Rough figures, taken from calculations and perturbed at random

| compound | system | functional | remark | transition level above valence band (+5/+4) [eV] |
|---|---|---|---|---|
| ferroelectric orthorhombic hafnium oxide | substitutional Sr on the Hf site paired with substitutional C on the O site | approximate HSE06 | C_O–Sr_Hf(+5) has rearranged away from the named sites; C_O–Sr_Hf(+5) may not be converged; C_O–Sr_Hf(+4) has rearranged away from the named sites; C_O–Sr_Hf(+4) may not be converged | 0.54 |